Ba3Be2Cu3S3F7 (P4/nmm) by ML-r2SCAN and HSE06 → ionic permittivity 8